These calculated values have been blurred a little, so none is exact

## monoclinic HfO2, nearest-neighbor F(i)–Sr(Hf) pair
approximate HSE06 results
remark: Sr_Hf–F_i can rearrange into a lower defect; F_i can rearrange into a lower defect
complex binding energy (energy cost of separating the pair) for Sr(Hf)^2- + F(i)^- -> (Sr(Hf)–F(i))^3-: 0.19 eV

## Si, nearest-neighbor Sb(Si)–As(Si) pair
approximate HSE06 results
complex binding energy (energy cost of separating the pair) for As(Si)^+ + Sb(Si)^+ + 2 e⁻ -> (As(Si)–Sb(Si))^0: -0.28 eV

## alpha-Al2O3, nearest-neighbor La(Al)–C(Al) pair
approximate HSE06 results
complex binding energy (energy cost of separating the pair) for C(Al)^0 + La(Al)^0 -> (C(Al)–La(Al))^0: 0.91 eV

## hexagonal GeO2, nearest-neighbor Y(Ge)–N(O) pair
approximate HSE06 results
remark: N_O–Y_Ge can rearrange into a lower defect; Y_Ge can rearrange into a lower defect
complex binding energy (energy cost of separating the pair) for N(O)^0 + Y(Ge)^0 -> (N(O)–Y(Ge))^0: 1.06 eV

## GaN, nearest-neighbor H(i)–Si(Ga) pair
approximate HSE06 results
complex binding energy (energy cost of separating the pair) for neutral defects: 1.49 eV

## β-Ga2O3 (C2/m), In on Ga's site next to a vacancy of Ga
approximate HSE06 results
remark: In_Ga–v_Ga can rearrange into a lower defect; v_Ga can rearrange into a lower defect
complex binding energy (energy cost of separating the pair) for In(Ga)^0 + V(Ga)^0 -> (In(Ga)–V(Ga))^0: -0.15 eV

## AlN, nearest-neighbor Y(Al)–Ca(Al) pair
approximate HSE06 results
complex binding energy (energy cost of separating the pair) for neutral defects: 0.27 eV

## monoclinic ZrO2, nearest-neighbor Ta(Zr)–Mg(Zr) pair
approximate HSE06 results
remark: the host may rearrange around Mg_Zr–Ta_Zr(+1)
complex binding energy (energy cost of separating the pair) for Mg(Zr)^0 + Ta(Zr)^+ -> (Mg(Zr)–Ta(Zr))^+: -0.17 eV

## 4H-SiC (P63mc), P on Si's site next to interstitial H
approximate HSE06 results
complex binding energy (energy cost of separating the pair) for Fermi energy at the valence band edge: -0.5 eV

## cubic Y2O3, nearest-neighbor V(O)–V(O) pair
approximate HSE06 results
complex binding energy (energy cost of separating the pair) for V(O)^0 + V(O)^0 -> (V(O)–V(O))^0: 0.1 eV

## MgO, nearest-neighbor V(O)–B(Mg) pair
approximate HSE06 results
remark: B_Mg–v_O can rearrange into a lower defect
complex binding energy (energy cost of separating the pair) for B(Mg)^0 + V(O)^0 -> (B(Mg)–V(O))^0: 1.02 eV

## bixbyite In2O3, nearest-neighbor Zn(In)–Al(In) pair
approximate HSE06 results
remark: the host may rearrange around Al_In–Zn_In(+1); the host may rearrange around Zn_In(+1)
complex binding energy (energy cost of separating the pair) for Al(In)^0 + Zn(In)^+ -> (Al(In)–Zn(In))^+: 0.22 eV